Estimates for ideal, clean interfaces

- BP (111)B [F-43m] with an In (101) [I4/mmm] overlayer: ML-r2SCAN+rVV10 (remark: this method failed a lab check: work of separation) work per unit area to separate the interface into two free surfaces 1.53 J m-2
- YIr2 (110) [Fd-3m] with a Ta6S (10-1) [C2/c] overlayer: ML-r2SCAN+rVV10 work per unit area to separate the interface into two free surfaces 4.71 J m-2